Estimated by a model fitted to DFT

When interstitial Co as a nearest neighbour of a vacancy left by a missing O atom in m-HfO2 is calculated with ML-HSE06, the binding energy (positive if they attract) (v_O(0) + Co_i(+1) → v_O–Co_i(+1)) is 1.16 eV.

We ran ML-predicted HSE06 on Y occupying one Zr site directly beside an extra Cu atom between lattice sites in m-ZrO2 and found that its E_B (neutral) is 4.57 eV.

We ran ML-estimated HSE06 on sulfur at an arsenic site beside hafnium in place of one gallium atom in CuAu-type InGaAs2 (an ordered alloy) and found that its binding energy (positive if they attract) (Fermi level at mid-gap) is -0.3 eV.

We ran ML-estimated HSE06 on the V_W defect next to one Ba atom in place of a host W atom in bulk 2H-WS2 and found that its fixed-charge binding energy (q = 0) is 3.16 eV.

We ran ML-predicted HSE06 on the N interstitial immediately neighbouring a single Cu interstitial in cubic diamond (C) and found that its fixed-charge binding energy (q = 0) is 3.51 eV.

When the first-neighbour pair formed by Na occupying one Cd site and one Be atom in an interstitial position in zinc-blende CdTe (F-43m) is calculated with ML-predicted HSE06, the binding energy (positive if they attract) (between neutral defects) is 2.36 eV.

We ran ML-HSE06 on a complex of Ga on the Hf site and a Li_i interstitial in HfZrO4 (Pc) (an ordered alloy) and found that its binding energy (positive if they attract) (Ga_Hf(0) + Li_i(+1) → Ga_Hf–Li_i(+1)) is 0.47 eV.

We ran ML-HSE06 on Ba on the Al site paired with Zn on the Al site in α-Al2O3 and found that its binding energy (attraction positive) for Ba_Al(+1) + Zn_Al(-1) → Ba_Al–Zn_Al(0) is 0.96 eV.

We ran estimated HSE06 on a Fe_Ga substitution next to Hf on the Ga site in zinc-blende GaP and found that its binding energy with pair and constituents neutral is 1.88 eV.

We ran ML-HSE06 on a complex of a Ca_Si substitution and interstitial nitrogen in α-quartz SiO2 and found that its binding energy (positive if they attract) (Ca_Si(-1) + N_i(0) → Ca_Si–N_i(-1)) is 3.08 eV.

When Sn substituting for Ga adjacent to an extra F atom between lattice sites in wurtzite GaN is calculated with surrogate HSE06, the binding energy with the Fermi level at the conduction band's bottom is 0.62 eV.

We ran surrogate HSE06 on P on Y's site next to Sn on Y's site in cubic Y2O3 (Ia-3) and found that its neutral binding energy is 1.11 eV.

We ran surrogate HSE06 on B on Mg's site next to Te on O's site in rock-salt MgO and found that its energy gain upon B_Mg(0) + Te_O(0) → B_Mg–Te_O(0) is 1.82 eV.

We ran ML-estimated HSE06 on substitutional C on the O site as a nearest neighbour of the Ni_i defect in ceria (CeO2) (Fm-3m) and found that its association energy for C_O(-1) + Ni_i(0) → C_O–Ni_i(-1) is 1.14 eV.

When the Mg_W-Ni_i pair in 2H-WSe2 is calculated with estimated HSE06, the binding energy (positive if they attract) (between neutral defects) is 1.52 eV.

We ran surrogate HSE06 on a Li interstitial next to a Li atom at an interstitial site in diamond-cubic Ge and found that its binding energy (positive if they attract) (between neutral defects) is 0 eV.

When Cu at an interstitial site next to a vacancy on the Si sublattice in Si-I is calculated with estimated HSE06, the complex binding energy, v_Si(-1) + Cu_i(+1) → v_Si–Cu_i(0) is 1.69 eV.

When a nearest-neighbor pair of La substituting for Ga and substitutional F on the O sublattice in InGaZnO4 (P2/m) (an ordered alloy) is calculated with ML-HSE06, the binding energy with pair and constituents neutral is 0.35 eV.

We ran surrogate HSE06 on substitutional Ga on the Ge sublattice paired with Sr in place of one Ge atom in rutile GeO2 and found that its neutral binding energy is 1.06 eV.

We ran ML-predicted HSE06 on S on Se's site next to interstitial Li in zinc-blende ZnSe (F-43m) and found that its complex binding energy for total charge +1 is 0.06 eV.

We ran surrogate HSE06 on the O interstitial immediately neighbouring substitutional As on the Ge site in SiGe, ordered as zinc blende (the real alloy is random) and found that its binding energy (positive if they attract) (Fermi level at mid-gap) is 0.15 eV.

We ran estimated HSE06 on a complex of strontium in place of one titanium atom and tellurium replacing an oxygen atom in anatase TiO2 (I41/amd) and found that its binding energy (positive if they attract) (Sr_Ti(-2) + Te_O(+6) → Sr_Ti–Te_O(+4)) is 1.82 eV.

We ran surrogate HSE06 on the Li-on-Ca substitution with interstitial H as its nearest neighbour in fluorite CaF2 and found that its neutral complex dissociation energy is 6.31 eV.

We ran ML-HSE06 on a complex of Te occupying one As site and N occupying one As site at nearest-neighbour separation in zinc-blende BAs and found that its fixed-charge binding energy (q = +1) is 0.21 eV.